Surrogate-model predictions

wurtzite GaN, ($\mathrm{O_{i}}$–$\mathrm{V_{N}}$) defect complex by ML-HSE06 hybrid DFT (remark: shallow levels aren't counted) → transition level below conduction band (+2/+1) 2.9 eV
hexagonal GeO$_2$, ($\mathrm{V_{O}}$–$\mathrm{Be_{Ge}}$) defect complex by ML-predicted HSE06 hybrid DFT (remark: shallow levels aren't counted) → transition level below conduction band (-1/-2) 1.06 eV
4H-SiC (#186), ($\mathrm{O_{Si}}$–$\mathrm{Cl_{Si}}$) defect complex by estimated HSE06 hybrid DFT (remark: shallow levels aren't counted) → transition level below conduction band (-1/-2) 0.14 eV
alpha-Al$_2$O$_3$, ($\mathrm{Si_{Al}}$–$\mathrm{Sc_{Al}}$) defect complex by estimated HSE06 hybrid DFT (remark: shallow levels aren't counted) → transition level below conduction band (-1/-3) 0.36 eV
β-Ga$_2$O$_3$, ($\mathrm{Lu_{Ga}}$–$\mathrm{C_{O}}$) defect complex by estimated HSE06 hybrid DFT (remark: shallow levels aren't counted) → transition level below conduction band (+4/+3) 2.14 eV
HfO2 (Pca21), Al on Hf's site next to interstitial O by ML-predicted HSE06 hybrid DFT (remark: shallow levels aren't counted) → transition level below conduction band (+2/+1) 5.39 eV
diamond cubic Si (#227), ($\mathrm{Na_{i}}$–$\mathrm{Zn_{Si}}$) defect complex by estimated HSE06 hybrid DFT (remark: shallow levels aren't counted) → transition level below conduction band (0/-1) 0.88 eV
bixbyite Sc$_2$O$_3$, ($\mathrm{V_{O}}$–$\mathrm{Nb_{Sc}}$) defect complex by ML-predicted HSE06 hybrid DFT (remark: shallow levels aren't counted) → transition level below conduction band (+1/0) 1.47 eV
cubic Y2O3 (Ia-3), Ag on Y's site next to Sc on Y's site by surrogate HSE06 hybrid DFT (remark: shallow levels aren't counted) → transition level below conduction band (+1/0) 4.95 eV
beta-Si$_3$N$_4$, ($\mathrm{C_{i}}$–$\mathrm{In_{Si}}$) defect complex by surrogate HSE06 hybrid DFT (remark: shallow levels aren't counted) → transition level below conduction band (-1/-2) 1.59 eV
tetragonal SrTiO$_3$, ($\mathrm{N_{i}}$–$\mathrm{Al_{Ti}}$) defect complex by ML-predicted HSE06 hybrid DFT (remark: shallow levels aren't counted) → transition level below conduction band (0/-1) 1.42 eV
low quartz (SiO$_2$), ($\mathrm{I_{O}}$–$\mathrm{As_{Si}}$) defect complex by ML-estimated HSE06 hybrid DFT (remark: shallow levels aren't counted) → transition level below conduction band (-1/-2) 0.06 eV
rutile SnO2 (P42/mnm), interstitial Li next to interstitial Mn by ML-estimated HSE06 hybrid DFT (remark: shallow levels aren't counted) → transition level below conduction band (+3/+2) 1.15 eV
rhombohedral LaAlO$_3$, ($\mathrm{Co_{i}}$–$\mathrm{V_{Al}}$) defect complex by ML-predicted HSE06 hybrid DFT (remark: shallow levels aren't counted) → transition level below conduction band (0/-1) 3.21 eV
baddeleyite (ZrO$_2$), ($\mathrm{S_{O}}$–$\mathrm{P_{Zr}}$) defect complex by ML-HSE06 hybrid DFT (remark: shallow levels aren't counted) → transition level below conduction band (+3/+1) 3.36 eV
rutile TiO$_2$ (#136), ($\mathrm{Sn_{Ti}}$–$\mathrm{F_{O}}$) defect complex by ML-HSE06 hybrid DFT (remark: shallow levels aren't counted) → transition level below conduction band (+1/0) 0.34 eV
zinc-blende SiGe (F-43m), B on Ge's site next to interstitial vanadium (V, which isn't a vacancy), an ordered alloy by ML-HSE06 hybrid DFT (remark: shallow levels aren't counted) → transition level below conduction band (+1/0) 0.49 eV
HfZrO$_4$ (#7), ($\mathrm{Si_{Hf}}$–$\mathrm{Be_{Hf}}$) defect complex, ordered alloy by ML-estimated HSE06 hybrid DFT (remark: shallow levels aren't counted) → transition level below conduction band (-2/-4) 0.33 eV